A fitted model's guesses for known or invented materials (not calculations).

Calculations on an amorphous ErYO₃/GaAs gate stack with ML-r2SCAN with hybrid band edges (remark: a learned potential made the glass; this method failed a lab check; 4f levels left out) yield a CBO (ErYO₃ minus GaAs) of 1.77 eV.
Calculations on an amorphous Er₀.₅Si₀.₅O₁.₂₇N₀.₃₂/4H-SiC gate stack with ML-r2SCAN with hybrid band edges (remark: a learned potential made the glass; this method failed a lab check; 4f levels left out) yield a CBO (Er₀.₅Si₀.₅O₁.₂₇N₀.₃₂ minus 4H-SiC) of 1.36 eV.
Calculations on amorphous Si0.7Ge0.3O1.7 on Ga2AsP with ML-r2SCAN with hybrid band edges (remark: a learned potential made the glass; this method failed a lab check) yield a CBO (Si₀.₇Ge₀.₃O₁.₇ minus Ga₂AsP) of 2.43 eV.
Calculations on amorphous Y0.9Si0.1O1.55 on monolayer WS2 with ML-r2SCAN with hybrid band edges (remark: a learned potential made the glass; this method failed a lab check) yield a CBO (Y₀.₉Si₀.₁O₁.₅₅ minus WS₂) of 3.17 eV.
With ML-r2SCAN with hybrid band edges, we obtain for amorphous Ti1O1.45P0.36 on GaN (remark: a learned potential made the glass; this method failed a lab check) a CBO (Ti₁O₁.₄₅P₀.₃₆ minus GaN) of 0.68 eV.
Calculations on amorphous Ti0.9Si0.1O2 on InAlAs2 with ML-r2SCAN with hybrid band edges (remark: a learned potential made the glass; this method failed a lab check) yield a CBO (Ti₀.₉Si₀.₁O₂ minus InAlAs₂) of 0.50 eV.
Calculations on amorphous HfZnO3 on GaN with ML-r2SCAN with hybrid band edges (remark: a learned potential made the glass; this method failed a lab check) yield a CBO (HfZnO₃ minus GaN) of 0.98 eV.
With ML-r2SCAN with hybrid band edges, we obtain for an amorphous HfO₂/ML WSe₂ gate stack (remark: a learned potential made the glass; this method failed a lab check) a CBO (HfO₂ minus WSe₂) of 1.53 eV.
Calculations on an amorphous Ca₀.₈Ga₀.₂O₁.₁/GaN gate stack with ML-r2SCAN with hybrid band edges (remark: a learned potential made the glass; this method failed a lab check) yield a CBO (Ca₀.₈Ga₀.₂O₁.₁ minus GaN) of 1.04 eV.
Calculations on amorphous SmErO3 on GaN with ML-r2SCAN with hybrid band edges (remark: a learned potential made the glass; this method failed a lab check; 4f levels left out) yield a CBO (SmErO₃ minus GaN) of 1.26 eV.
With ML-r2SCAN with hybrid band edges, we obtain for amorphous Y0.6Mg0.4O1.3 on GaN (remark: a learned potential made the glass; this method failed a lab check) a CBO (Y₀.₆Mg₀.₄O₁.₃ minus GaN) of 1.26 eV.
Calculations on an amorphous La₀.₇N₀.₃O₁.₈/4H-SiC gate stack with ML-r2SCAN with hybrid band edges (remark: a learned potential made the glass; this method failed a lab check) yield a CBO (La₀.₇N₀.₃O₁.₈ minus 4H-SiC) of 0.27 eV.